These calculated values have been blurred a little, so none is exact

[approximate HSE06] monoclinic HfO2, nearest-neighbour configuration of S occupying one O site and one Sc atom in place of a host Hf atom (remark: a level of S_O–Sc_Hf may be missing): +3/+1 level, VBM-referenced = 1.24 eV
[approximate HSE06] HfZrO4 [Pc], Mg in place of one Hf atom paired with Ta replacing a Hf atom, an ordered alloy (remark: the host may rearrange around Mg_Hf–Ta_Hf(+1)): transition level for +1/0 relative to the VBM = 0.93 eV
[approximate HSE06] α-Al2O3, nearest-neighbor pair of Y replacing an Al atom and a F_O substitution (remark: some electrons of F_O–Y_Al(-2) may be the host's own): transition level above valence band (-1/-2) = 7.44 eV
[approximate HSE06] SiGe, ordered as zinc blende (the real alloy is random), Si monovacancy immediately neighbouring the Ge monovacancy (remark: v_Ge–v_Si(0) can rearrange into a lower defect; v_Ge–v_Si can rearrange into a lower defect): 0/-1 ionization level above the VBM = 0.11 eV